A machine-learned model estimated all of the following values to approximate the stated functional; they are not calculations or measurements. Some random noise has been added.

Q: What is the estimated HSE06 pair binding strength (energy by which the neutral pair lies below its separate neutral constituents) for the nearest-neighbour pair of substitutional Hf on the Ti site and substitutional Te on the O site in anatase TiO2? A: -0.1 eV.
If estimated HSE06 is used for the 1NN complex of Ni substituting for Zr with the V_Si defect in zircon, ZrSiO4 (remark: all defects neutral), the resulting defect-defect binding energy is about 3.05 eV.
In this work, the segregation energy (best interface site versus semiconductor bulk, negative values favour pile-up) for the Al interstitial at an interface site in the amorphous Nb0.9Ti0.1O2.45/SiGe(001) stack (remark: an idealized interface; a learned potential made the glass) at the estimated r2SCAN level is about -5.8 eV.
Our estimated r2SCAN+rVV10 estimate of the work of separation after relaxation for Au(001) in contact with NiSi(011) (MnP structure) across an interface containing H at 0.42 monolayer coverage (remark: this method has passed no lab check, and failed one on pairs that react) is 1.7 J/m².
Based on estimated HSE06, the defect-pair binding energy (all species neutral, positive for attraction) for vanadium at a site normally held by Be next to one Ta atom in an interstitial position in BeO is estimated at 0.9 eV.
Estimated r2SCAN | amorphous Al0.5Ca0.5O0.91N0.23 on Si3Ge(001) with the Pt interstitial at the interface (remark: an idealized interface; a learned potential made the glass) | bulk-to-interface segregation energy | -0.4 eV
Estimated r2SCAN | one C atom in place of a host Si atom at the interface of V5Si3 (relaxed from COD 1539602) on SiGe(001) (remark: an idealized interface) | interface segregation energy (lowest-energy interface site minus semiconductor bulk site) | about -1.5 eV
For the HfSi/SiGe(110) heterointerface hosting interstitial Pd (remark: an idealized interface), the interfacial segregation energy expected from estimated r2SCAN is -1.78 eV.
Within estimated HSE06, the binding energy (drop in energy from two distant neutral defects to one neutral pair) for the 1NN complex of a single Ba atom replacing Si with Zn occupying one Si site in Si comes to 1.9 eV.
Method: estimated r2SCAN; property: bulk-to-interface transfer energy (dopant energy at the best interface site minus that in the semiconductor); structure: an extra Ru atom between lattice sites where Hf2Ga (relaxed from COD 1524524) meets SiGe(001) (remark: an idealized interface); value: about -2.57 eV.
Within the estimated r2SCAN approximation, the segregation energy (energy change on moving the dopant from inside the semiconductor to its most stable interface site) for one Ta atom in an interstitial position in the interfacial region of Ti (hcp)/SiGe(001) (remark: an idealized interface) takes the value about -3.4 eV.
This section concerns CuAl2-type Ta2Si(112) covered first with N at 1/3 monolayer coverage and then with Au(111) (remark: this method has passed no lab check, and failed one on pairs that react), whose relaxed separation energy per unit area in estimated r2SCAN+rVV10 is about 2.1 J/m².
Result for substitutional C on the Si site at the boundary between SiGe(110) and a film of YSi (remark: an idealized interface), estimated r2SCAN level, solute segregation energy (energy with the dopant at its preferred interface site less that with it in the semiconductor): about 0.0 eV.
